ML-DFT-HSE06 predicts that the H interstitial (H_i) in PdS [P4_2/m] (remark: further charges may be stable) has a transition level above valence band (+1/0) of 0.85 eV.
ML-DFT-r2SCAN gives Ti2Au2O7 [C2/m] an electronic permittivity by r2SCAN of 5.71.
ML-DFT-r2SCAN predicts that H9C4N2O [C2/c] (calculated at 300 K) has an isotopically pure lattice thermal conductivity of 2.12 W/(m K).
ML-r2SCAN+rVV10 predicts that the Nb40Al7GaAs16 (112) surface [I4/mcm] has a surface energy of 2.17 J/m2.
ML-DFT-r2SCAN gives amorphous Co67Y19B14 (remark: a learned potential made the glass) a density of 7.06 g/cm³.
ML-r2SCAN+rVV10 predicts that single-layer GaTe contacted by Zn(0001) has a unrelaxed work of separation of 0.35 J/m².
ML-DFT-r2SCAN gives BaTe2SiS4 [C222_1] (remark: without LO-TO splitting) a top optical phonon of 542 cm-1.
an ML model of a dielectric-dependent hybrid + SOC predicts that the Sr0.5Pb0.5TiO3/LaAlO3 heterojunction, strained to BaTiO3 (001) (remark: this method failed a lab check) has a hole barrier from the first layer into the second of 0.93 eV.
an ML model of a learned potential predicts that LaTeAlOx glass (La:Te:Al = 54:34:12) has a density of 5.34 g/cm³.
ML-DFT-PBEsol gives W3Mo4Cr [P4/mmm] a bulk modulus of 289 GPa.
ML-DFT-r2SCAN gives Y2Ni2Ga5Al [P4/mbm] a predicted band gap of 0.00 eV.
ML-DFT-HSE06 gives NaRhGeO4 [P4_122] a predicted band gap of 3.78 eV.
ML-r2SCAN with HSE06 band edges predicts that TiCo2Ga on GaP(001) (remark: this method failed a lab check) has an electron barrier of 1.02 eV.
ML-r2SCAN with HSE06 band edges predicts that a Gd-for-Sc substitution (Gd_Sc) in Sc2S3 [P-1] (in the growth environment that most promotes this defect) (remark: further charges may be stable) has a formation energy with Fermi level in mid gap of 0.16 eV.
ML-r2SCAN+rVV10 predicts that Na2CuCaCl6 [R3] has a hole mass of 12.0 m_e.
ML-DFT-r2SCAN predicts that Ag2SnCl6 [R-3] has an electronic permittivity by r2SCAN of 3.60.